## Zr6BAs2 in P-62m
ML-r²SCAN results
shear modulus G: 86 GPa

## InGaSb (In content 43.75%)/InAs heterostructure on AlAs0.25Sb0.75(001)
ML-HSE06 + spin-orbit coupling results
remark: this method failed a lab check
valence band offset ΔEv (positive if lower in the second layer): 0.80 eV